Machine-learning estimates, not calculations

α-quartz SiO2, C_O-V_Si complex; ML-predicted HSE06; binding energy (positive if they attract) (C_O(0) + v_Si(0) → C_O–v_Si(0)): 6.77 eV
ceria (CeO2), Sb on Ce's site next to interstitial Cr; ML-HSE06; binding energy (positive if they attract) (Sb_Ce(0) + Cr_i(+1) → Sb_Ce–Cr_i(+1)): 0.99 eV
antiferrodistortive SrTiO3, nearest-neighbor pair of a missing Ti atom and Li replacing a Ti atom; estimated HSE06; binding energy when E_F lies at mid-gap: -0.65 eV
rutile TiO2, Mo interstitial carrying total charge +2; surrogate r2SCAN; rate-limiting migration barrier: 1.71 eV
3C-SiC, 1NN complex of a single S atom replacing C with a single H interstitial; surrogate HSE06; binding energy of the neutral pair: 2.41 eV
θ-Al2O3, interstitial F next to interstitial Fe; surrogate HSE06; energy lowering upon pairing, F_i(-1) + Fe_i(0) → F_i–Fe_i(-1): 0.4 eV
zinc-blende InP, complex of Na replacing an In atom and W substituting for In; surrogate HSE06 (remark: shallow levels aren't counted); position of the +1/0 level above the VBM: 0.92 eV
beta-Ga2O3 (C2/m), Li at a Ga site paired with a Na atom at an interstitial site; ML-estimated HSE06; binding energy (positive if they attract) (Li_Ga(0) + Na_i(+1) → Li_Ga–Na_i(+1)): 0.72 eV
NiSi2 (Fm-3m), Lu on Si moving with a neighbouring V_Si, fluorite-type; ML-r2SCAN; activation energy for migration: 2 eV
rutile SnO2 (P42/mnm), Ca_Sn-N_i pair; estimated HSE06; binding energy (positive if they attract) (Fermi level at the valence band's top): 1.55 eV
rutile GeO2, extra Mn atom between lattice sites as a nearest neighbour of the C_Ge substitutional defect; estimated HSE06; complex binding energy with E_F at the valence band's top: 1.69 eV
diamond, Lu_C bound to a nearest-neighbour C vacancy [+3]; surrogate r2SCAN; hopping barrier for long-range diffusion: 8.8 eV
monoclinic ZrO2, As on O's site next to Mg on Zr's site; surrogate HSE06; complex binding energy, As_O(+3) + Mg_Zr(-2) → As_O–Mg_Zr(+1): 2.74 eV
zinc-blende ZnS, complex of Zr in place of one Zn atom and a vacant S site; ML-HSE06; complex binding energy, Zr_Zn(+1) + v_S(0) → Zr_Zn–v_S(+1): 1.16 eV
bixbyite In2O3, La on In's site next to Zr on In's site; ML-estimated HSE06; binding energy of the complex formed via La_In(0) + Zr_In(+1) → La_In–Zr_In(+1): 0.12 eV
polar orthorhombic HfO2, As_Hf-Li_i pair; ML-estimated HSE06 (remark: shallow levels aren't counted); transition level for -2/-4 relative to the VBM: 5.7 eV
MoS2 (P63/mmc), interstitial Al atom, q = -1, bulk 2H; estimated r2SCAN; hopping barrier for long-range diffusion: 1.28 eV
Hf0.5Zr0.5O2 in hafnia's polar orthorhombic form, with Hf and Zr in alternate (001) planes, Ta on the Zr site beside As at an O site; ML-predicted HSE06; fixed-charge binding energy for As_O(+7) + Ta_Zr(+1) → As_O–Ta_Zr(+8): -0.62 eV
wurtzite BeO, Ge substituting for Be next to P on the O site; ML-HSE06 (remark: shallow levels aren't counted); +4/+3 charge-state transition energy above the VBM: 0.39 eV
La2O3 (P-3m1), +1 state of As_O bound to a nearest-neighbour O vacancy, hexagonal; surrogate r2SCAN; energy barrier for diffusion (excluding formation): 1.25 eV
Si3N4 (P63/m), interstitial Sb diffusion, β-phase, charge +1; surrogate r2SCAN; diffusion barrier: 0.11 eV
MgO (Fm-3m), first-neighbour pair formed by a single P atom replacing Mg and P on the O sublattice; ML-HSE06; complex binding energy for total charge +6: -0.47 eV
zircon, ZrSiO4, nearest-neighbour pair of an interstitial H atom and Nb on the Si sublattice; ML-estimated HSE06; binding energy (Fermi level at the valence band's top): -0.2 eV
diamond cubic Si (Fd-3m), interstitial C next to interstitial vanadium (V, which isn't a vacancy); ML-estimated DFT-HSE06; binding energy E_b (isolated defects minus complex) for Fermi energy at mid-gap: 2.08 eV
bulk hexagonal BN, O on N's site next to W on B's site; surrogate HSE06; binding energy (positive if they attract) (O_N(0) + W_B(-1) → O_N–W_B(-1)): 2.8 eV
SiGe, ordered as zinc blende (the real alloy is random), substitutional S on the Ge site with a single P atom replacing Ge as its nearest neighbour; ML-estimated HSE06; reaction energy gain for P_Ge(+1) + S_Ge(0) + e⁻ → P_Ge–S_Ge(0): 0.46 eV
germanium, Al on Ge's site next to In on Ge's site; surrogate HSE06; binding energy, neutral complex from neutral partners: -0.12 eV
rhombohedral perovskite LaAlO3, Ag_La-Al_La complex; surrogate HSE06; complex binding energy for total charge +1: 0.73 eV
wurtzite GaN, Cl substituting for N as a nearest neighbour of substitutional P on the N site; ML-estimated HSE06; charge-neutral pair binding energy: 0.1 eV
wurtzite ZnO, Zr-on-Zn substitution in the first coordination shell of Mo at a site normally held by Zn; ML-estimated HSE06; binding energy (positive if they attract) (Mo_Zn(+1) + Zr_Zn(+2) + e⁻ → Mo_Zn–Zr_Zn(+2)): -0.2 eV
α-SnO, missing oxygen atom beside a lanthanum atom occupying a tin site; ML-predicted HSE06; equilibrium binding energy at the valence band's top: -0.07 eV
bixbyite yttrium sesquioxide, migration of the vanadium interstitial, charge state +5; ML-estimated r²SCAN; migration barrier: 1.87 eV